ML-r2SCAN gives TePd15Pt3S2 (R3m) a formation energy with SOC of -0.11 eV atom⁻¹.

ML-r2SCAN+rVV10 predicts that AuK₃O₂ (R3̄c) has a formation energy with SOC of -1.23 eV atom⁻¹.

ML-r2SCAN predicts that Au₇Sr₂Zr₁₂ (P6̄) has a formation energy with SOC of -0.44 eV atom⁻¹.

ML-r2SCAN predicts that TaNiIrPd (I-4m2) has a formation energy with SOC of -0.43 eV atom⁻¹.